Machine-learning estimates, not calculations

diamond-cubic germanium (No. 227), interstitial Mn (Mn_i) diffusion, +3 charge state by estimated r2SCAN meta-GGA => migration barrier 0.6 eV
GaP (F-43m), Na migration by the interstitial mechanism, zinc-blende, charge +1 by ML-estimated r2SCAN meta-GGA => migration barrier 1.03 eV
4H-silicon carbide (No. 186), vacancy-assisted diffusion of substitutional Hf on Si sites, neutral by ML-estimated r2SCAN meta-GGA => migration barrier 5.26 eV
monoclinic zirconia (No. 14), vacancy-assisted diffusion of substitutional Lu on Zr sites, -5 charge state by ML-r2SCAN meta-GGA => migration barrier 2.6 eV
wurtzite beryllium oxide (No. 186), vacancy-assisted diffusion of substitutional Se on O sites, neutral by surrogate HSE06 hybrid DFT => migration barrier 5.15 eV
zinc-blende aluminum arsenide (No. 216), interstitial C (C_i) diffusion, +2 charge state by estimated HSE06 hybrid DFT => migration barrier 1.01 eV
orthorhombic disilicon dinitride oxide (No. 36), interstitial Al (Al_i) diffusion, neutral by estimated r2SCAN meta-GGA => migration barrier 0.95 eV
fluorite-type cobalt disilicide (No. 225), vacancy-assisted diffusion of substitutional W on Si sites by ML-predicted r2SCAN meta-GGA => migration barrier 2.32 eV
GaSb (F-43m), Ru migration by the interstitial mechanism, zinc-blende, charge 0 by ML-estimated HSE06 hybrid DFT => migration barrier 0.72 eV
fluorite-type calcium fluoride (No. 225), interstitial As (As_i) diffusion, +1 charge state by ML-estimated HSE06 hybrid DFT => migration barrier 1.12 eV
ordered ferroelectric Hf0.5Zr0.5O2 (No. 7), interstitial Mn (Mn_i) diffusion, +1 charge state by ML-predicted r2SCAN meta-GGA => migration barrier 2.11 eV
zircon-type hafnium silicate (No. 141), interstitial As (As_i) diffusion, +1 charge state by ML-HSE06 hybrid DFT => migration barrier 0.68 eV